# Estimates from a network trained on simulations for materials that may not exist (not simulated directly)

Crystal  Symmetry  Functional  Result
Y(ClO4)3  P63/m, no. 176  ML-r2SCAN  mean vibrational frequency 513 cm^-1
Ba2InSbO6  C2/m, no. 12  ML-r2SCAN+U  density of states effective mass of holes 4.5 mₑ
Te15Ir2Ru4Pt6Se5  C2/c  ML-r2SCAN  energy change from FM to the most stable non-FM ordering 0 meV per magnetic atom
HfP2O6F2  P-3m1  ML-r2SCAN+rVV10  speed of sound (longitudinal) 4.34 km/s
Ca2MoO5  P21/c, no. 14  ML-r2SCAN+U  E 120 GPa
Co9Si6Rh  Amm2, no. 38  ML-r2SCAN  cohesive energy 5.13 eV per atom
MgFe2O2F6  C2, no. 5  ML-r2SCAN+U shifted to the HSE06 gap  photon energy hν at the 1 per micron onset of direct absorption 2.07 eV
MgBe2(VO4)2  C2/c  ML-HSE06  predicted E_g (direct) 4.78 eV